Neural-network predictions (not calculations).

ML-r²SCAN+rVV10 with HSE06 band edges run on P-3m1 Pr2O2S(0001) on P-421m BaS3(100), fit 2 (remark: 4f levels left out) finished: valence band step from BaS₃ to Pr₂O₂S = -0.4 eV